Estimates, from a fitted model

Columns: ML-estimated atomic volume [Å³]; ML-estimated coefficient of thermal conductivity [W/(m K)]
BBe13 (#226) is 8.13, 85
PtH9C5Cl2O3 (#29) is 11.20, 1.62
NdBrO4 is 15.24, 1.61
Li8Ga2O7 is 9.69, 7.9
Cu3Sn2S2 is 18.31, 10.4
TlAs2Te2S8O2F12 is 19.62, 0.65
NaYGeO4 is 13.98, 3.97
DyMn2Si2 is 15.94, 18.5
Hf0.1Ti0.9Al2 is 16.09, 30.5
CS0.5Se0.5NO2F3 is 14.54, 1.16
Te0.95BiSe0.05 is 33.6, 0.75
Rb2BiBr6 is 36.3, 0.317
TaMn2AgO7 is 11.16, 1.86
MgCo6Ga2O8 is 10.24, 5.1
V2Ca2PbO8F2 is 13.41, 1.70
Al0.58Ga0.42As is 22.7, 17.5
Ca3Bi8Cl4 is 31.5, 11.3
C4V2H4CuN2O6 (#52) is 11.53, 3.41
LaB2O3 is 12.26, 6.4
Pb2CI2O3 is 22.8, 0.79
Sc2Ir is 19.56, 12.1
Cs5PrCu2N12O24 is 15.19, 1.23
Ni2TeSO7 is 11.87, 2.81
MoH3C2Br2S2 (#2) is 17.75, 2.20